Output of a DFT surrogate for known or invented materials (not calculations)

With ML-r2SCAN+rVV10 with HSE06 band edges, we obtain for a film of hexagonal PbI2(0001) [4H polytype] on cubic GaAs(111)A, fit 2 a valence offset (film less substrate) of -2.24 eV.

Calculations on amorphous germanium-antimony-tellurium (11 at.% Ge, 55 at.% Sb and 34 at.% Te) with ML-r2SCAN+rVV10 (remark: a learned potential made the glass) yield a density of 5.96 g/cm³.

With ML-r2SCAN and r2SCAN+rVV10, we obtain for PtGeSe3 (C2/m) an electronic permittivity of 8.8.

With ML-r2SCAN with HSE06's shift, we obtain for a-B12.5Hf11.1Si6.9Ta4.2O65.3 (remark: a learned potential made the glass; this method failed a lab check) a predicted Tauc gap of 5.40 eV.

With ML-r2SCAN, we obtain for a (0 0 1) slab of NiGe3TeS8 (Fmmm) a surface energy of 0.07 J/m2.

Calculations on P21/m ZrS3(001) on R-3c Fe2O3(01-12), fit 2 with ML-r2SCAN+rVV10 with HSE06 band edges yield a valence offset (film less substrate) of -0.10 eV.

Calculations on a film of mullite-type Bi2Al4O9(010) on monoclinic In6S7(100) with ML-r2SCAN+rVV10 with HSE06 band edges yield a valence offset (film less substrate) of -2.33 eV.

Calculations on NaTa0.5Sb0.5O3/PbTi0.25Ge0.75O3 on SrTiO3(001) with an ML model of a dielectric-dependent hybrid with spin–orbit coupling (remark: this method failed a lab check) yield an electron barrier from the first layer into the second of -1.10 eV.